Neural-network predictions for known or invented materials (not simulated directly):

Crystal; Symmetry; System; Method; Remark; Valence band maximum below the vacuum level [eV]
Ba₃Dy₂O₆ (001) surface; #139; -; ML-DFT (r2SCAN); 4f levels left out; 4.28
AgAu2Y2InO6; C2/m; (13-1) surface; ML-DFT (r2SCAN); -; 5.20
Ba₂AgReN₄ (101̄) surface; #11; -; ML-DFT (r2SCAN); -; 2.93
SrSb₄O₁₁ (101̄0) surface; #182; -; ML-DFT (r2SCAN); -; 6.86
BaCaMgF₆ (101̄2) surface; #163; -; ML-DFT (r2SCAN); -; 7.97
K5Ho4Ge4O16F; I-4; (100) surface; ML-DFT (r2SCAN); 4f levels left out; 5.33
Mg₃TeSe₂ (110) surface; #36; -; ML-r2SCAN+rVV10; -; 6.43
SrDyAlO₄ (100) surface; #4; -; ML-DFT (r2SCAN); 4f levels left out; 4.73
Na3Pb2PaTe6; C2/m; (131) surface; ML-r2SCAN+rVV10; -; 4.97
Rb₃(O₂)F₂ (110) surface; #63; -; ML-DFT (r2SCAN); -; 2.72
Ca₂AgWO₆ (211̄) surface; #14; -; ML-DFT (r2SCAN); -; 6.04
Tl₂ZnSe₅ (100) surface; #205; -; ML-DFT (r2SCAN); -; 4.77
C3HClS3; P21/c; (010) surface; ML-r2SCAN+rVV10; -; 5.63
MnHfO₃ (101̄0) surface; #161; -; ML-DFT (r2SCAN); -; 4.78
La₂Ti₃O₉ (301) surface; #197; -; ML-r2SCAN+rVV10; -; 6.40
CrGeSbO6; P42nm; (110) surface; ML-r2SCAN+U; -; 6.87
Al12Ge5O16; C2/c; (22-1) surface; ML-r2SCAN+rVV10; -; 4.80
TlZnBO₄ (112̄0) surface; #160; -; ML-DFT (r2SCAN); -; 6.41
PdBeS₂ (101) surface; #47; -; ML-DFT (r2SCAN); -; 5.90
barium fluoride (011) surface; #62; -; ML-DFT (r2SCAN); -; 7.49
CsMn₄Mo₃PbF₂₀ (001) surface; #2; -; ML-r2SCAN+U; -; 5.25
TlYW₂O₈ (101̄) surface; #15; -; ML-r2SCAN+rVV10; -; 7.07
sodium monouranate (110) surface; #227; -; ML-r2SCAN+rVV10; -; 5.24
KMnAs; P4/nmm; (001) surface; ML-r2SCAN+rVV10; -; 1.49
SrIn₂Se₂S₂ (191) surface; #66; -; ML-r2SCAN+rVV10; -; 6.04
TlPb₂RhSe₄ (001) surface; #12; -; ML-DFT (r2SCAN); -; 4.07
BaPr2Ti3O10; Cmcm; (113) surface; ML-r2SCAN+rVV10; 4f levels left out; 5.88
VP2O6; P21; (10-1) surface; ML-r2SCAN+rVV10; -; 4.61
NdBe₂BP₃H (0001) surface; #190; -; ML-DFT (r2SCAN); 4f levels left out; 4.20
Rb₃AuPb₄ (001) surface; #59; -; ML-r2SCAN+rVV10; -; 2.32
La2Zr3N6; Pnma; (010) surface; ML-DFT (r2SCAN); -; 3.51
RbDySb2Se5; Pnma; (110) surface; ML-DFT (r2SCAN); 4f levels left out; 4.77